Estimates for ideal, clean interfaces

| Crystal | Theory | Remark | Work of separation [J/m²] |
|---|---|---|---|
| P21/m MoTe2(001) on Pa-3 MgSe2(110) | surrogate r2SCAN+rVV10 | this method failed a lab check: work of separation | 0.38 |